| Formula | Functional | Ideal work of separation (unrelaxed) [J/m²] |
|---|---|---|
| SnS monolayer/Zn(101̄0) | ML-r²SCAN+rVV10 | 0.52 |
| PtS₂ monolayer/Ru(101̄1) | ML-r²SCAN+rVV10 | 2.52 |
| ZrS₃ monolayer/NiSi₂(111) | ML-r²SCAN+rVV10 | 0.37 |
| PbI₂ monolayer/ZrSiSe | ML-r²SCAN+rVV10 | 0.21 |
| ZrNCl monolayer/RhTe₂ | ML-r²SCAN+rVV10 | 0.22 |
| WSi₂N₄ monolayer/Pb(110) | ML-r²SCAN+rVV10 | 0.29 |
| monolayer GeSe on ZrSiTe | ML-r²SCAN+rVV10 | 0.33 |
| ZrNCl monolayer/NiTe₂ | ML-r²SCAN+rVV10 | 0.22 |
| monolayer ZrS3 on Sb(01-12) | ML-r²SCAN+rVV10 | 0.34 |
| BiOI monolayer/ZrSiTe | ML-r²SCAN+rVV10 | 0.22 |
| monolayer WSi2N4 on PtTe2 | ML-r²SCAN+rVV10 | 0.28 |
| ZrSe₂ monolayer/AuIn₂(111) | ML-r²SCAN+rVV10 | 0.57 |